Estimated by a model fitted to DFT

film of Ni₂Ge (100) on MnIr (112) | ML-r2SCAN+rVV10 | work of separation 3.8 J/m2